Output of a DFT surrogate for possibly hypothetical materials (not calculations)

monoclinic Fe<sub>5</sub>Ni<sub>2</sub>Na<sub>5</sub>O<sub>12</sub> (space group C2, monoclinic)
functional: ML-DFT-r2SCAN
estimated bandgap: 1.2 eV

Na2BaSbH (space group P4/mmm)
functional: ML-DFT-r2SCAN
estimated bandgap: 0.8 eV

Na4MoSe5 (space group P1)
functional: ML-DFT-r2SCAN
estimated bandgap: 0.5 eV

Zn7Ge5 (space group C2/m)
functional: ML-DFT-r2SCAN
estimated bandgap: 0.0 eV

BaSrCu10 (space group Pmmm)
functional: ML-DFT-r2SCAN
estimated bandgap: 0.0 eV

orthorhombic TaBPdPt (space group Immm, orthorhombic)
functional: ML-DFT-r2SCAN
estimated bandgap: 0.0 eV

orthorhombic RuY<sub>3</sub>Se<sub>2</sub> (space group Immm, orthorhombic)
functional: ML-DFT-r2SCAN
estimated bandgap: 0.0 eV

triclinic PdCu<sub>2</sub>Dy<sub>2</sub>Ca<sub>4</sub>O<sub>11</sub> (space group P1, triclinic)
functional: ML-DFT-r2SCAN
remark: 4f levels left out
estimated bandgap: 1.0 eV

monoclinic Sc<sub>31</sub>AlO<sub>64</sub> (space group Cm, monoclinic)
functional: ML-DFT-r2SCAN
estimated bandgap: 3.8 eV

tetragonal Ho<sub>4</sub>Mg<sub>8</sub>Sb<sub>3</sub>Ir<sub>5</sub> (space group P-42m, tetragonal)
functional: ML-DFT-r2SCAN
remark: 4f levels left out
estimated bandgap: 0.0 eV

triclinic InO<sub>2</sub>Sb<sub>8</sub> (space group P-1, triclinic)
functional: ML-DFT-r2SCAN
estimated bandgap: 0.0 eV

trigonal CrHgAsO<sub>6</sub> (space group P312, trigonal)
functional: ML-r2SCAN+U+rVV10
estimated bandgap: 0.4 eV